Working with LaAl0.51Ni4.49? Remember its ML-estimated rigidity modulus is 59 GPa.
Working with Fe3Ge2Si6V? Remember its ML-estimated rigidity modulus is 86 GPa.